NiAu2 (P-62m) | ML-r²SCAN | D(E_F): 0.551 per eV per atom
VCr2B4 (Immm) | ML-r²SCAN | D(E_F): 0.445 per eV per atom